crystal	space group	functional	permittivity at 633 nm (ε1)
NiCu3Ba4	R-3m	ML-r2SCAN	-2